Approximate values from a learned model for real and hypothetical materials (not simulated directly).

Q: What does ML-r²SCAN give for CaBiSe(PSe4) [P-1] (at 300 K)?
A: The κ_lat without phonon-isotope scattering is 0.6 W/(m K).